Estimated by a model fitted to DFT

We ran estimated r2SCAN+rVV10 on a Ge(100) (Fd-3m)/BaCu2S2(100) (Pnma) stack and found that its work of separation per unit area is 1.61 J m⁻².

When Cd(0001) on LaPO4(010) (monazite structure) is calculated with estimated r2SCAN+rVV10 (remark: this method failed a lab check: a work of adhesion's change between two substrates), the interface separation energy is 0.35 J m⁻².

We ran estimated r2SCAN+rVV10 on a Ge(110) (Fd-3m)/SrSnO3(001) (Pnma) stack and found that its work of separation per unit area is 1.7 J m⁻².

When a RuAl(100) (Pm-3m)/SrHBr(001) (P4/nmm) stack is calculated with estimated r2SCAN+rVV10 (remark: this method failed a lab check: work of separation), the work of separation per unit area is 0.92 J m⁻².

We ran estimated r2SCAN+rVV10 on Fm-3m Al(110) on Pnma Ca3SiO(100) (remark: this method failed a lab check: work of separation) and found that its work of separation per unit area is 1.56 J m⁻².

We ran estimated r2SCAN+rVV10 on P63mc MoN(10-10) on P4/mmm Sr2Nb5O9(001) and found that its work of separation per unit area is 2.01 J m⁻².

We ran estimated r2SCAN+rVV10 on an YAg(110) (Pm-3m)/AlN(11-20) (P6_3mc) stack (remark: this method failed a lab check: work of separation) and found that its work of separation per unit area is 1.71 J m⁻².

We ran estimated r2SCAN+rVV10 on a Hf(10-10) (P6_3/mmc)/ScPdSb(110) (F-43m) stack (remark: this method failed a lab check: work of separation) and found that its work of separation per unit area is 2.65 J m⁻².

We ran estimated r2SCAN+rVV10 on a NdHg(111) (Pm-3m)/CuGaS2(103) (I-42d) stack (remark: this method failed a lab check: work of separation) and found that its work of separation per unit area is 2.25 J m⁻².

When a ThNi2(10-10) (P6/mmm)/HgIn(01-12) (R-3m) stack is calculated with estimated r2SCAN+rVV10, the work of separation per unit area is 2.65 J m⁻².

When a film of Ru(0001) on RuSi(110) (caesium chloride type) is calculated with estimated r2SCAN+rVV10 (remark: this method has passed no lab check, and failed one on pairs that react), the interface separation energy is 4.81 J m⁻².

When a CaO(100) (Fm-3m)/KNdTe2(10-11) (R-3m) stack is calculated with estimated r2SCAN+rVV10, the work of separation per unit area is 0.31 J m⁻².

When F-43m ZnTe(100) on P-3m1 Rb2PtC2(10-10) is calculated with estimated r2SCAN+rVV10, the work of separation per unit area is 0.35 J m⁻².

We ran estimated r2SCAN+rVV10 on a Fe3O4(110) (Fd-3m)/ZnAl2O4(110) (Fd-3m) stack (remark: this method failed a lab check: work of separation) and found that its work of separation per unit area is 4.11 J m⁻².

We ran estimated r2SCAN+rVV10 on a SrMg(100) (Pm-3m)/SnO2(100) (P4_2/mnm) stack (remark: this method failed a lab check: work of separation) and found that its work of separation per unit area is 2.55 J m⁻².

When Fd-3m Si(110) on Immm LiC(011) is calculated with estimated r2SCAN+rVV10, the work of separation per unit area is 0.93 J m⁻².

When a PrH2(111) (Fm-3m)/SrMg2As2(0001) (P-3m1) stack is calculated with estimated r2SCAN+rVV10 (remark: this method failed a lab check: work of separation), the work of separation per unit area is 0.83 J m⁻².

We ran estimated r2SCAN+rVV10 on P-31m Ta2N(10-10) on Pm-3m TaIr3(110) and found that its work of separation per unit area is 4.99 J m⁻².

When a Cd(10-10) (P6_3/mmc)/La2O2S(0001) (P-3m1) stack is calculated with estimated r2SCAN+rVV10 (remark: this method failed a lab check: work of separation), the work of separation per unit area is 0.5 J m⁻².

We ran estimated r2SCAN+rVV10 on a BaGeO3(001) (P2_12_12_1)/SrZnO2(001) (Pnma) stack and found that its work of separation per unit area is 1.4 J m⁻².

We ran estimated r2SCAN+rVV10 on a Cr(110) (Im-3m)/C(111) (Fd-3m) stack (remark: this method failed a lab check: work of separation) and found that its work of separation per unit area is 5.26 J m⁻².

When a LiPd(10-11) (P-6m2)/Hf(10-10) (P6_3/mmc) stack is calculated with estimated r2SCAN+rVV10, the work of separation per unit area is 3.16 J m⁻².

When a Cd(0001) (P6_3/mmc)/Cr2AlC(0001) (P6_3/mmc) stack is calculated with estimated r2SCAN+rVV10, the work of separation per unit area is 2.56 J m⁻².

We ran estimated r2SCAN+rVV10 on a HoTl(111) (Pm-3m)/TbHg(100) (Pm-3m) stack and found that its work of separation per unit area is 2.6 J m⁻².

When Pnma Ni2Ge(001) on I4/mmm Mn2Au(001) is calculated with estimated r2SCAN+rVV10, the work of separation per unit area is 3.62 J m⁻².

We ran estimated r2SCAN+rVV10 on a film of CuPd(110) on Ta3N5(011) (pseudobrookite type) (remark: this method failed its lab check) and found that its interface separation energy is 1.76 J m⁻².

We ran estimated r2SCAN+rVV10 on an YGe3(010) (Cmcm)/LaMg3(110) (Fm-3m) stack and found that its work of separation per unit area is 2.34 J m⁻².

We ran estimated r2SCAN+rVV10 on a ScRh3(110) (Pm-3m)/CuAlS2(101) (I-42d) stack (remark: this method failed a lab check: work of separation) and found that its work of separation per unit area is 2.07 J m⁻².

We ran estimated r2SCAN+rVV10 on a Pd2Si(0001) (P-62m)/ScRh3(111) (Pm-3m) stack and found that its work of separation per unit area is 3.65 J m⁻².

We ran estimated r2SCAN+rVV10 on a TiH2(101) (I4/mmm)/ScAs(100) (Fm-3m) stack and found that its work of separation per unit area is 1.49 J m⁻².

We ran estimated r2SCAN+rVV10 on a Co(111) (Fm-3m)/TaB(010) (Cmcm) stack and found that its work of separation per unit area is 5.25 J m⁻².

When P2/c MgWO4(010) on R-3c AlF3(01-12) is calculated with estimated r2SCAN+rVV10, the work of separation per unit area is 0.79 J m⁻².